According to ML-r2SCAN+rVV10, RbMgTaCoO5 (R-3c) has a modulus of rigidity (G) of 44.6 GPa.

At the ML-r²SCAN level, Ti6C3Ga2 (C2/m) shows a modulus of rigidity (G) of 103 GPa.

According to ML-r²SCAN, FeCr12V3N8 (P3m1) has a modulus of rigidity (G) of 149 GPa.

According to ML-r²SCAN, Mo18Ti2HfFePdS41 (P1) has a modulus of rigidity (G) of 27.7 GPa.